Machine-learning estimates for materials that may not exist (not simulated directly):

[ML-r2SCAN with HSE06 band edges] GaAl3P4 (P-43m), O on P's site, in the growth that favours it most (remark: further charges may be stable): defect formation energy at mid-gap = 2.50 eV
[ML-r2SCAN with HSE06 band edges] LiTa3O8 (C2/c, monoclinic), O-site Br (BrO), under the most favorable growth conditions for the defect (remark: further charges may be stable): defect formation energy at mid-gap = 0.28 eV
[an ML model of the study of a defect (r2SCAN+rVV10, against HSE06's band edges)] Ag2CdSnSe2S2 (C2, monoclinic), Mg interstitial (Mg_i) (remark: further charges may be stable): ΔH_f of the defect at E_F = E_VBM + E_g/2 in its most favorable growth limit = 1.89 eV
[ML-r2SCAN+rVV10 with HSE06 band edges] Sr2Ge2Se5 (P21/c, monoclinic), Se-site N (NSe), under the most favorable growth conditions for the defect (remark: further charges may be stable): defect formation energy at mid-gap = 2.34 eV
[ML-r2SCAN with HSE06 band edges] Zr2V2Sb4WO22 (I-4), Al on Zr's site, in the growth that favours it most (remark: further charges may be stable): defect formation energy at mid-gap = 1.61 eV
[ML-r2SCAN with HSE06 band edges] zinc aluminate (Imma, orthorhombic), Zn-on-Al antisite (ZnAl), under the most favorable growth conditions for the defect (remark: further charges may be stable): defect formation energy at mid-gap = -0.06 eV
[ML-r2SCAN with HSE06 band edges] SrAg2SiS4 (I222, orthorhombic), S-site N (NS), under the most favorable growth conditions for the defect (remark: further charges may be stable): defect formation energy at mid-gap = 2.02 eV
[ML-r2SCAN+rVV10 with HSE06 band edges] BiScS3 (P21/m), Pb on Bi's site, in the growth that favours it most (remark: further charges may be stable): defect formation energy at mid-gap = 0.15 eV
[an ML model of the study of a defect (r2SCAN, against HSE06's band edges, with one trapped carrier's self-interaction removed)] TlGa11As12 (P3m1, trigonal), Tl-site Pb (PbTl) (remark: further charges may be stable): ΔH_f of the defect at E_F = E_VBM + E_g/2 in its most favorable growth limit = 0.68 eV
[an ML model of the study of a defect (r2SCAN, against HSE06's band edges)] NdGdO3 (R-3, rhombohedral), missing O atom (VO) (remark: further charges may be stable): ΔH_f of the defect at E_F = E_VBM + E_g/2 in its most favorable growth limit = -0.76 eV
[ML-r2SCAN with HSE06 band edges] lanthanum niobate (C2/c, monoclinic), missing Nb atom (VNb), under the most favorable growth conditions for the defect (remark: further charges may be stable): defect formation energy at mid-gap = 3.00 eV
[an ML model of the study of a defect (r2SCAN+rVV10, against HSE06's band edges)] Tl2GeTe3 (Cc, monoclinic), H interstitial (H_i) (remark: further charges may be stable): ΔH_f of the defect at E_F = E_VBM + E_g/2 in its most favorable growth limit = 1.26 eV
[an ML model of the study of a defect (r2SCAN+rVV10, against HSE06's band edges)] CuBS2 (Pna21, orthorhombic), Au interstitial (Au_i) (remark: further charges may be stable): ΔH_f of the defect at E_F = E_VBM + E_g/2 in its most favorable growth limit = 4.32 eV
[an ML model of the study of a defect (r2SCAN, against HSE06's band edges)] InGa3O6 (P-1, triclinic), Co interstitial (Co_i) (remark: further charges may be stable): ΔH_f of the defect at E_F = E_VBM + E_g/2 in its most favorable growth limit = 0.49 eV
[ML-r2SCAN with HSE06 band edges] titanium dioxide (P42/mnm, tetragonal), Bi interstitial (Bi_i), under the most favorable growth conditions for the defect (remark: further charges may be stable): defect formation energy at mid-gap = 2.95 eV
[ML-r2SCAN with HSE06 band edges] RaLa2PtO5 (P4/mbm, tetragonal), La-on-Pt antisite (LaPt), under the most favorable growth conditions for the defect (remark: further charges may be stable): defect formation energy at mid-gap = 2.90 eV
[ML-r2SCAN+rVV10 with HSE06 band edges] Cu2MgSe2 (R-3m, rhombohedral), Cu-site W (WCu), under the most favorable growth conditions for the defect (remark: further charges may be stable): defect formation energy at mid-gap = 4.10 eV
[ML-r2SCAN with HSE06 band edges] Rb2Mn2Pd3S6 (Fmmm, orthorhombic), missing S atom (VS), under the most favorable growth conditions for the defect (remark: further charges may be stable): defect formation energy at mid-gap = 1.38 eV
[ML-r2SCAN with HSE06 band edges] AgCuHgSiS4 (I-4), Ir on Cu's site, in the growth that favours it most (remark: further charges may be stable): defect formation energy at mid-gap = 2.36 eV
[ML-r2SCAN with HSE06 band edges] Ba2LaBiO6 (C2/m, monoclinic), Bi-site Pb (PbBi), under the most favorable growth conditions for the defect (remark: further charges may be stable): defect formation energy at mid-gap = 0.35 eV
[an ML model of the study of a defect (r2SCAN+rVV10, against HSE06's band edges)] KH2ICl8 (P-1), K on Cl's site (remark: further charges may be stable): ΔH_f of the defect at E_F = E_VBM + E_g/2 in its most favorable growth limit = 1.36 eV
[ML-r2SCAN with HSE06 band edges] Si4CN4 (P21, monoclinic), missing N atom (VN), under the most favorable growth conditions for the defect (remark: further charges may be stable): defect formation energy at mid-gap = 2.99 eV
[ML-r2SCAN with HSE06 band edges] BaAl2(P2O7)2 (P-1, triclinic), Al-site Mg (MgAl), under the most favorable growth conditions for the defect (remark: further charges may be stable): defect formation energy at mid-gap = -0.46 eV
[an ML model of the study of a defect (r2SCAN+rVV10, against HSE06's band edges)] Sb2Te3 (R-3m), Ti on Sb's site (remark: further charges may be stable): ΔH_f of the defect at E_F = E_VBM + E_g/2 in its most favorable growth limit = 0.17 eV
[ML-r2SCAN with HSE06 band edges] Cs2NaAlAs2 (Ibam, orthorhombic), missing Na atom (VNa), under the most favorable growth conditions for the defect (remark: further charges may be stable): defect formation energy at mid-gap = 0.07 eV
[ML-r2SCAN with HSE06 band edges] BiZnHf2Ti3NbO16 (P-1), interstitial Zn, in the growth that favours it most (remark: further charges may be stable): defect formation energy at mid-gap = 0.32 eV
[ML-r2SCAN+rVV10 with HSE06 band edges] SrCa2Se3 (P-3m1, trigonal), H interstitial (H_i), under the most favorable growth conditions for the defect (remark: further charges may be stable): defect formation energy at mid-gap = 2.07 eV
[an ML model of the study of a defect (r2SCAN, against HSE06's band edges, with one trapped carrier's self-interaction removed)] CeZr3O8 (P1, triclinic), Ce-site La (LaCe) (remark: further charges may be stable): ΔH_f of the defect at E_F = E_VBM + E_g/2 in its most favorable growth limit = 0.58 eV
[an ML model of the study of a defect (r2SCAN, against HSE06's band edges, with one trapped carrier's self-interaction removed)] CuMg8Zn6AlTe16 (I-42m), Li on Mg's site (remark: further charges may be stable): ΔH_f of the defect at E_F = E_VBM + E_g/2 in its most favorable growth limit = 0.00 eV
[ML-r2SCAN with HSE06 band edges] Be4Te3Se (P-4m2, tetragonal), Te-site Sb (SbTe), under the most favorable growth conditions for the defect (remark: further charges may be stable): defect formation energy at mid-gap = 0.55 eV
[an ML model of the study of a defect (r2SCAN+rVV10, against HSE06's band edges)] Bi2S2Se (R-3m, rhombohedral), Ag interstitial (Ag_i) (remark: further charges may be stable): ΔH_f of the defect at E_F = E_VBM + E_g/2 in its most favorable growth limit = 0.05 eV
[an ML model of the study of a defect (r2SCAN+rVV10, against HSE06's band edges)] Sb8Se9O3 (P-1, triclinic), Cl interstitial (Cl_i) (remark: further charges may be stable): ΔH_f of the defect at E_F = E_VBM + E_g/2 in its most favorable growth limit = 1.09 eV